Estimates, from a fitted model

For each compound: ML-estimated total thermal conductivity [W/(cm K)]; ML-estimated bulk modulus [GPa]
InGeS3 0.0189 39
TcSc3O8 0.0501 170
ZnN 0.082 130
Bi2.99Cu0.01Fe5O12 0.0343 90
Fe2Mg3Li6Si5O19 0.0391 110
Ir2SrO4 [P-1, no. 2] 0.058 160
BaGeS3 0.0107 30
BaNi2As1.96P0.04 [I4/mmm, no. 139] 0.132 65
Na3Si3GeO9F [C2/m, no. 12] 0.0184 68
Ta5Se6 [P-31c, no. 163] 0.0202 80
Mo9Fe7RbO26 0.0412 140
Sn3Cu3Na12B2O18 0.0218 68
BeAl1.97Cr0.03O4 0.268 240
Ba0.09Ni0.91Cr2O4 0.069 190
ScGd2LaH2O5 0.0180 120
In2Cs3I9 0.00343 10
Sm0.02Er0.98VO4 0.072 140
Rh2CdSe4 0.0361 100
Mg5P3O12F 0.0343 110
LuK2ClF8 0.0094 24
Cu3CsP3O8F6 0.0202 33
Ca0.999La0.001F2.001 0.096 80
Sr6GeTe2O10F6 0.0107 75
GeBi6S10 0.0067 41
Yb3ZnSiAs5 0.0179 76
ordered Mg0.8Cd0.2Se 0.0346 51
Li0.8Na0.2Cl 0.0255 31
GdHS2O8 0.0270 61
As0.1Sb0.9H5C2N2F6 0.0116 12
Ta2Ba3Se8 0.0053 43
Sn3TlGe3SbTe11 0.00467 30
SnAl4Se7 0.0109 29